Estimated by a model fitted to DFT

Within estimated HSE06, a Cuᵢ-F_O pair in m-HfO₂ (remark: shallow levels aren't counted) is found to have a transition level (0/2-) above Ev of 5.37 eV.

Mo on Ga's site next to interstitial Fe in beta-Ga2O3 in C2/m was studied in estimated HSE06 (remark: shallow levels aren't counted), where its transition level (4+/3+) above Ev equals 1.42 eV.

A Fe_Al-Fe_Al pair in α-Al₂O₃ in R3̄c, rhombohedral was studied in surrogate HSE06 (remark: shallow levels aren't counted), where its triple acceptor level (2-/3-) above Ev equals 7.8 eV.

I on Se's site next to Y on Zn's site in zinc-blende ZnSe in F-43m was studied in ML-predicted HSE06 (remark: shallow levels aren't counted), where its transition level (2+/0) above Ev equals 2.31 eV.

B on Si's site next to C on N's site in β-Si3N4 in P63/m was studied in ML-HSE06 (remark: shallow levels aren't counted), where its double donor level (2+/+) above Ev equals 0.11 eV.

Ga on B's site next to interstitial Li in BN in F-43m was studied in ML-estimated HSE06 (remark: shallow levels aren't counted), where its acceptor ionization energy (0/-) equals 5.08 eV.

Within surrogate HSE06, a Coᵢ-N_O pair in hexagonal La₂O₃ (remark: shallow levels aren't counted) is found to have a donor level (+/0) above Ev of 2.75 eV.

Within ML-estimated HSE06, a V_P-As_In pair in zinc blende InP (remark: shallow levels aren't counted) is found to have a donor level (+/0) above Ev of 1.11 eV.

A S_N-As_N pair in wurtzite AlN in P6₃mc, hexagonal was studied in ML-HSE06 (remark: shallow levels aren't counted), where its double donor level (2+/+) above Ev equals 0.98 eV.

A Kᵢ-La_Ti pair in rutile (TiO₂) was studied in estimated HSE06 (remark: shallow levels aren't counted), where its double donor level (2+/+) above Ev equals 0.38 eV.

A Cuᵢ-N_O pair in m-ZrO₂ was studied in estimated HSE06 (remark: shallow levels aren't counted), where its transition level (6+/4+) above Ev equals 1.14 eV.

A Mnᵢ-V_In pair in cubic In₂O₃ was studied in ML-predicted HSE06 (remark: shallow levels aren't counted), where its double donor level (2+/+) above Ev equals 1.33 eV.